Machine-learning estimates, not calculations

When Ba replacing a Hf atom paired with substitutional Ni on the Hf sublattice in monoclinic HfO2 (space group P21/c) is calculated with estimated HSE06, the binding energy for E_F pinned at mid-gap is -0.14 eV. We ran ML-estimated DFT-HSE06 on a Li interstitial defect neighboring a vanadium interstitial defect in zinc-blende SiGe (ordered arrangement of the alloy atoms) and found that its binding energy (Li_i[+1] + vanadium_i[0] + e⁻ → (Li_i-vanadium_i)[0], energy cost of separating the pair) is 0.53 eV. When Se at an O site paired with Se on the O site in bixbyite Sc2O3 is calculated with ML-estimated HSE06, the complex binding energy for total charge -1 is 0.45 eV. When interstitial Ni and the Na_Al substitutional defect side by side in α-Al2O3 is calculated with ML-estimated HSE06, the energy released by the reaction Na_Al(0) + Ni_i(+2) → Na_Al–Ni_i(+2) is 2.23 eV. When Hf on Be's site next to In on Be's site in alpha-BeO is calculated with ML-estimated HSE06, the binding energy (positive if they attract) (Hf_Be(0) + In_Be(0) → Hf_Be–In_Be(0)) is 1.93 eV. When N on S's site next to a vacancy of S in bulk 2H-MoS2 is calculated with estimated HSE06, the binding energy evaluated at mid-gap is 0.17 eV. We ran ML-HSE06 on the B_Si-Li_Si complex in β-Si3N4 and found that its binding energy (positive if they attract) (Fermi level at mid-gap) is -0.92 eV. When Al in place of one In atom paired with Li substituting for In in zinc-blende InP is calculated with ML-estimated HSE06, the reaction energy gain for Al_In(0) + Li_In(-1) → Al_In–Li_In(-1) is 0.04 eV. We ran estimated HSE06 on Ag on B's site next to Al on B's site in h-BN (space group P63/mmc) and found that its binding energy (positive if they attract) (Ag_B(-1) + Al_B(0) → Ag_B–Al_B(-1)) is 0.6 eV. When the Al_Mg-P_O pair in rock-salt MgO is calculated with ML-estimated HSE06, the binding energy (positive if they attract) (between neutral defects) is 4.68 eV. When the K_i-Li_i pair in α-quartz SiO2 is calculated with ML-estimated HSE06, the binding energy of the +2 complex is -1.02 eV. When the Cu_i-O_i complex in 2H-WSe2 is calculated with ML-predicted HSE06, the binding energy for Cu_i(+1) + O_i(-2) → Cu_i–O_i(-1) is 1.03 eV. We ran ML-predicted HSE06 on C on In's site next to C on In's site in bixbyite In2O3 and found that its binding energy evaluated at mid-gap is 1.12 eV. We ran ML-estimated HSE06 on the S_O-Sc_Ge pair in rutile GeO2 (space group P42/mnm) and found that its pair binding energy at total charge +3 is 2.26 eV. When the F_O-Co_i pair in wurtzite ZnO is calculated with surrogate HSE06, the stabilization energy of the pair in F_O(+1) + Co_i(+2) → F_O–Co_i(+3) is -1.09 eV. When an interstitial Cu atom adjacent to one W atom in place of a host Zr atom in monoclinic ZrO2 (space group P21/c) is calculated with ML-estimated HSE06, the binding energy (positive if they attract) (W_Zr(+2) + Cu_i(+1) → W_Zr–Cu_i(+3)) is 0.07 eV. When Ba on Al's site next to Ca on Al's site in wurtzite AlN is calculated with ML-estimated HSE06, the binding energy of the pair in charge state 0 is 0.74 eV. When a complex of Ge substituting for Hf and one Cu atom in place of a host Hf atom at nearest-neighbour separation in HfZrO4 (space group Pc) (an ordered alloy) is calculated with surrogate HSE06, the binding energy (positive if they attract) (Cu_Hf(+1) + Ge_Hf(+1) → Cu_Hf–Ge_Hf(+2)) is 0.43 eV. We ran ML-predicted HSE06 on a complex of a C vacancy and interstitial Li in diamond and found that its binding energy of the -1 complex is 6.8 eV. We ran ML-estimated HSE06 on one K atom in an interstitial position and substitutional Sn on the Ga site side by side in β-Ga2O3 and found that its binding energy (attraction positive) for Sn_Ga(+1) + K_i(+1) → Sn_Ga–K_i(+2) is -0.38 eV. When the 1NN complex of the N monovacancy with an interstitial Be atom in wurtzite GaN is calculated with ML-predicted HSE06, the binding energy (positive if they attract) (v_N(-1) + Be_i(+2) → v_N–Be_i(+1)) is 2.68 eV. We ran surrogate HSE06 on Pt on C's site next to a vacancy of C in 4H-SiC (space group P63mc) and found that its energy gain upon Pt_C(-1) + v_C(0) → Pt_C–v_C(-1) is 2.92 eV. When a single H interstitial next to Cu at an interstitial site in cubic BAs (space group F-43m) is calculated with surrogate HSE06, the fixed-charge binding energy (q = +1) is 0.4 eV. We ran estimated HSE06 on F substituting for O as a nearest neighbour of the K-on-Si substitution in zircon-type HfSiO4 and found that its energy released by the reaction F_O(+1) + K_Si(-1) → F_O–K_Si(0) is 2.21 eV.